According to ML-r2SCAN meta-GGA, Sc3NiPt2AgIn2 in Amm2 has an ε″ (interband, 3 eV) of 12.9.
According to ML-r2SCAN meta-GGA, TaMnAuPt in Pmmm has an ε″ (interband, 3 eV) of 17.1.